ML-r²SCAN+rVV10 predicts that amorphous Si0.73Al0.17Hf0.1OxNy (N/(N+O) = 0.22) (remark: a learned potential made the glass) has a mass density (ρ) of 3.27 g/cm^3.